Estimates for ideal, clean interfaces

{"formula": "Ru2Si(001) (Pnma)/SrNbO3(101) (Pnma) junction", "xc": "ML-r²SCAN+rVV10", "work of separation [J/m²]": 2.68}
{"formula": "hafnium triselenide (101) (P2_1/m)/silicon(110) (Fd-3m) junction", "xc": "ML-r²SCAN+rVV10", "work of separation [J/m²]": 1.12}
{"formula": "actinium(111) (Fm-3m)/dihafnium silicide (211) (I4/mcm) junction", "xc": "ML-r²SCAN+rVV10", "work of separation [J/m²]": 2.35}
{"formula": "indium tantalate (010) (P2/c)/tantalum pentoxide (111) (C2/c) junction", "xc": "ML-r²SCAN+rVV10", "work of separation [J/m²]": 1.84}
{"formula": "cobalt(0001)/sodium tantalate (010)", "xc": "ML-r²SCAN+rVV10", "remark": "this method failed a lab check: a work of adhesion's change between two substrates", "work of separation [J/m²]": 0.55}
{"formula": "Sb2Te(0001) (P-3m1)/Cu2MgSiS4(010) (Pmn2_1) junction", "xc": "ML-r²SCAN+rVV10", "remark": "this method failed a lab check: work of separation", "work of separation [J/m²]": 0.3}
{"formula": "scandium monoselenide (100) (Fm-3m)/NdHg(111) (Pm-3m) junction", "xc": "ML-r²SCAN+rVV10", "work of separation [J/m²]": 1.15}
{"formula": "Fd-3m LuIr2(111) on R-3m Sr3P2O8(0001)", "xc": "ML-r²SCAN+rVV10", "remark": "this method failed a lab check: work of separation", "work of separation [J/m²]": 1.95}
{"formula": "MgSe2(110) (Pa-3)/cobalt(II) fluoride (110) (P4_2/mnm) junction", "xc": "ML-r²SCAN+rVV10", "work of separation [J/m²]": 1.3}
{"formula": "zirconium nitride (100) (Fm-3m)/carbon(110) (Fd-3m) junction", "xc": "ML-r²SCAN+rVV10", "remark": "this method failed a lab check: work of separation", "work of separation [J/m²]": 3.48}
{"formula": "P-421m AgYTe2(101) on P-3m1 La2O2S(0001)", "xc": "ML-r²SCAN+rVV10", "work of separation [J/m²]": 0.73}
{"formula": "titanium disilicide (111) (Fddd)/scandium digermanide (010) (Cmcm) junction", "xc": "ML-r²SCAN+rVV10", "work of separation [J/m²]": 2.26}
{"formula": "Ti3AlN(110) (Pm-3m)/Ti8C5(01-12) (R-3m) junction", "xc": "ML-r²SCAN+rVV10", "work of separation [J/m²]": 3.93}
{"formula": "NdCd(110) (Pm-3m)/copper(110) (Fm-3m) junction", "xc": "ML-r²SCAN+rVV10", "work of separation [J/m²]": 2.61}
{"formula": "bismuth ferrite (11-20) (R3c)/lanthanum oxide (110) (Ia-3) junction", "xc": "ML-r²SCAN+rVV10", "work of separation [J/m²]": 1.65}
{"formula": "Cmcm CaTi2O4(001) on P4/mmm TiAlN2(001) [rock salt (100)]", "xc": "ML-r²SCAN+rVV10", "work of separation [J/m²]": 2.22}
{"formula": "P4/nmm ZrS(001) on P63/mmc Cd(0001)", "xc": "ML-r²SCAN+rVV10", "work of separation [J/m²]": 0.59}
{"formula": "Ti5Te4(110) (I4/m)/Hf3Te2(001) (I4/mmm) junction", "xc": "ML-r²SCAN+rVV10", "work of separation [J/m²]": 0.36}
{"formula": "AgYTe2(001) (P-42_1m)/cesium hexachlorostannate (100) (Fm-3m) junction", "xc": "ML-r²SCAN+rVV10", "work of separation [J/m²]": 0.35}
{"formula": "Ta3Al2C(110) (P4_132)/YbPd(110) (Pm-3m) junction", "xc": "ML-r²SCAN+rVV10", "work of separation [J/m²]": 2.9}
{"formula": "HoMg(100) (Pm-3m)/KDyS2(10-11) (R-3m) junction", "xc": "ML-r²SCAN+rVV10", "remark": "this method failed a lab check: work of separation", "work of separation [J/m²]": 0.99}
{"formula": "V3B2(100) (P4/mbm)/gold(110) (Fm-3m) junction", "xc": "ML-r²SCAN+rVV10", "work of separation [J/m²]": 3.7}
{"formula": "dinickel silicide (100) (Pnma)/calcium magnesium nitride (10-11) (P-3m1) junction", "xc": "ML-r²SCAN+rVV10", "remark": "this method failed a lab check: work of separation", "work of separation [J/m²]": 2.23}
{"formula": "tantalum disulfide (0001) (P6_3/mmc)/lanthanum oxide (01-11) (P-3m1) junction", "xc": "ML-r²SCAN+rVV10", "remark": "this method failed a lab check: work of separation", "work of separation [J/m²]": 0.84}